Properties predicted by machine learning for known or invented materials

ML-HSE06, on the structure from r²SCAN predicts that orthorhombic CsV3O7 (space group C2221) has an optical permittivity ε_opt of 3.86.
ML-DFT-r2SCAN gives monoclinic MgMn3S4 (space group Pm) a static k value of 7.9.